Ag(111)/ML PdSe2 junction
functional: ML-r2SCAN+rVV10
unrelaxed W_sep: 0.99 J/m^2

monolayer SnSe2 on ZrSiSe
functional: ML-r2SCAN+rVV10
unrelaxed W_sep: 0.25 J/m^2